formula; symmetry; theory; highest longitudinal-optic (LO) polar mode frequency [1/cm]
BiGaS₅Sr₂; Cmc2₁, no. 36; ML-r²SCAN+rVV10 and r²SCAN; 385
B₄Bi₆Se₁₅; P-31c, no. 163; ML-r²SCAN and r²SCAN+rVV10; 732